Estimates from a network trained on simulations for known or invented materials (not first-principles results):

Q: What does ML-HSE06+SOC give for an In0.25Al0.75As0.8125Sb0.1875/AlxGa1−xSb (x = 0.625) heterostructure, pseudomorphic on In0.75Al0.25As(001) (remark: this method failed a lab check)?
A: The CBO (Al0.625Ga0.375Sb relative to In0.25Al0.75As0.8125Sb0.1875) is 0.26 eV.

Q: What does ML-r²SCAN give for RbInH4 (space group Pnma) (remark: without LO-TO splitting)?
A: The highest Γ-point phonon frequency is 1792 cm-1.

Task: estimate the ML-r²SCAN+rVV10 with HSE06 band edges result for Pmc21 ScAlN2(010) [wurtzite (10-10)] on I4/mmm CsAuCl3(001).
Answer: VBO (ScAlN2 relative to CsAuCl3) 0.08 eV

Q: What does ML-r²SCAN+rVV10 with HSE06 band edges give for BP(100) with a MgTe2(110) overlayer?
A: The VBO (MgTe2 relative to BP) is -0.04 eV.

Q: What does ML-r²SCAN+rVV10 with HSE06 band edges give for NaCl(110) with a cubic PbTiO3(110) overlayer, fit 3?
A: The VBO (PbTiO3 relative to NaCl) is 1.60 eV.

Q: What does ML-r²SCAN give for amorphous SiLaOx (Si:La = 79:21) (remark: a learned potential made the glass)?
A: The static relative permittivity εr is 7.26.

Task: estimate the ML-r²SCAN result for CrPd2Ag (space group P2/c).
Answer: B0 140 GPa

Q: What does ML-r²SCAN give for the point defect v_V^0 in SrV2O6 (space group C2/m) (under vanadium-rich conditions)?
A: The E_f is 11.78 eV.